Surrogate-model predictions

| compound | space group | case | theory | migration enthalpy [eV] |
|---|---|---|---|---|
| Al2O3 | C2/m | P migration by the vacancy mechanism, θ-phase, on O's site, paired with a vacancy of O, charge +1 | ML-estimated r2SCAN | 2.7 |